Learned estimates of DFT results for possibly hypothetical materials.

We ran ML-r2SCAN+D3 on a-Ga34Sb25Se4Si9Te28 (remark: a learned potential made the glass) and found that its predicted band gap (tail states excluded) is 1.3 eV. When amorphous Y61Ta31Ti8 oxide is calculated with ML-r2SCAN (remark: a learned potential made the glass), the predicted energy gap including band tails is 3.7 eV. When a-Si0.41Mg0.28Sc0.27Ta0.04O1.605 is calculated with ML-r2SCAN (remark: a learned potential made the glass), the predicted energy gap including band tails is 4.3 eV. When a-As41S47Si3Te9 is calculated with ML-r2SCAN+D3 (remark: a learned potential made the glass), the predicted band gap (tail states excluded) is 1.8 eV.